Rough figures, taken from calculations and perturbed at random

| compound | space group | case | functional | remark | result |
|---|---|---|---|---|---|
| GeO2 | - | interstitial Cr atoms in charge state +3, α-quartz, unpaired electrons: 3 | approximate r2SCAN | - | rate-limiting migration barrier (along [0 0 1]) 0.33 eV |
| zinc-blende ZnTe | - | Si_i in charge state +2 | approximate r2SCAN | - | long-range migration barrier (in all three dimensions) 0.92 eV |
| AlAs | F-43m | interstitially diffusing Mn carrying total charge +2, zinc-blende, unpaired electrons: 5 | approximate HSE06 | - | kinetic barrier to long-range diffusion (in all three dimensions) 0.72 eV |
| BN | F-43m | nearest-neighbour pair of an interstitial H atom and the C_B substitutional defect | approximate HSE06 | - | 0/-2 thermodynamic level below the CBM -0.11 eV |
| wurtzite AlN | - | first-neighbour pair formed by C on the N sublattice and substitutional Mg on the Al site | approximate HSE06 | C_N–Mg_Al(+5) can rearrange into a lower defect; C_N–Mg_Al(+5) may not be converged; C_N(+5) may not be converged | pair binding energy at total charge +5 2.8 eV |
| A-type La2O3 | - | nearest-neighbour configuration of interstitial H and the Sr-on-La substitution | approximate HSE06 | - | complex binding energy with E_F at mid-gap 0.51 eV |
| ZrO2 | P21/c | Hf in interstitial configuration in the +2 charge state, monoclinic | approximate HSE06 | - | diffusion barrier (along [1 0 0]) 2.71 eV |
| 4H-SiC | P63mc | S_C substitution next to an O atom at an interstitial site | approximate HSE06 | S_C–O_i(+2) is lower with its parts further apart | ε(+2/0) − E_V 1.07 eV |
| θ-Al2O3 | - | one N atom in place of a host O atom in the first coordination shell of Hf substituting for Al | approximate HSE06 | - | location of ε(+1/0) above the valence band edge 1.87 eV |
| silicon | - | complex of a platinum atom occupying a silicon site and selenium replacing a silicon atom | approximate HSE06 | - | +1/0 ionization level above the VBM 0.79 eV |
| HfZrO4 | Pc | N on O's site next to a vacancy of O, an ordered alloy | approximate HSE06 | the host may rearrange around N_O–v_O(+7); N_O–v_O(+7) may not be converged; N_O–v_O(+5) may not be converged; a level of N_O–v_O may be missing | +7/+5 level relative to the VBM 1.42 eV |
| wurtzite BeO | P63mc | Li on Be's site next to a vacancy of O | approximate HSE06 | - | 0/-1 thermodynamic level (from VBM) 4.9 eV |